- STl (space group I4/mcm): ML-r²SCAN+rVV10 vibrational Helmholtz free energy at 100 K 12.4 meV/atom